Values estimated by a neural network for materials that may not exist (not calculations):

At the ML-r²SCAN level, the (010) surface of Sn7TiO16 (Immm) shows a surface energy of 1.24 J m-2.
At the ML-r2SCAN+rVV10 level, the magnesium selenide(10-12) surface (P6_222) shows a surface energy of 0.65 J m-2.
At the ML-r²SCAN level, the (11-20) surface of Mo2FeAs (P-6m2) shows a surface energy of 1.82 J m-2.
At the ML-r²SCAN level, the YGa15Te8Se32(110) surface (I-4) shows a surface energy of 0.28 J m-2.